This document contains no calculations or measurements, only machine-learned estimates of what each named method would give. Some random noise has been added.

Question: For the nearest-neighbour configuration of the Bi-on-Ge substitution and substitutional Te on the Ge site in Ge (Fd-3m) (remark: all defects neutral), what is the defect-pair binding energy in ML-HSE06? Answer: 0.5 eV.
At the ML-HSE06 level, the pair dissociation energy (energy needed to split the neutral pair into isolated neutral defects) for the O interstitial and one O atom in an interstitial position on neighbouring sites in SiGe is 0.5 eV.
System: a complex of As occupying one Ge site and a single Na interstitial at nearest-neighbour separation in germanium; functional: ML-HSE06; pair dissociation energy (energy needed to split the neutral pair into isolated neutral defects): about 0.2 eV.
If ML-HSE06 is used for one O atom in an interstitial position held at a complex of one vacancy and four B on adjoining lattice sites in Ge (Fd-3m), the resulting interstitial trapping energy (energy before capture minus energy after, neutral charge states throughout) is about 3.15 eV.
